Estimates, from a fitted model

Columns: ML-estimated refractive index; ML-estimated band gap [eV]
KCa4B3S9 2.08 3.29
Ag3 Au1 Br2 Cl4 2.34 1.52
ScAl1.75Ga0.25F9 1.38 9.80
CaIF 1.85 6.21
Na4W2Br10O 1.50 1.29
Cd5 Cl4 I4 S2 Zn1 2.06 3.08
YSbSe3 3.45 0.99
VI3O 2.79 0.95